Within ML-r²SCAN+U, Sr2Ca2Ta3CrO12 [Im-3m] is found to have a formation energy of -3.2 eV/atom.